crystal & space group & functional & ⟨ωph⟩ [cm⁻¹] \\
\hline
Mg2O3 & No. 206 & ML-r2SCAN & 408 \\
SrIr2O6 & No. 146 & ML-r2SCAN & 357 \\
Ba3ScIrO6 & R-3c & ML-r2SCAN & 281 \\
PdMoO2 & No. 166 & ML-r2SCAN+U & 335 \\
BaNi2Ge2O7 & I4/mmm & ML-r2SCAN & 353 \\
Ra2AuSbO6 & No. 148 & ML-r2SCAN & 272 \\
Zr3Zn2Au & No. 12 & ML-r2SCAN & 136 \\
CuC5N2H5I & No. 2 & ML-r2SCAN+rVV10 & 1028 \\
Li7TaO6 & No. 2 & ML-r2SCAN+U & 415 \\
RbLiN2H4S2O6 & No. 2 & ML-r2SCAN & 805 \\
Mg2AlVSn2Pt & No. 107 & ML-r2SCAN & 173 \\
CaMg2V2O8 & No. 2 & ML-r2SCAN & 402 \\